## Rb3K(SO4)Te (space group R3m)
ML-HSE06 results
predicted band gap: 3.29 eV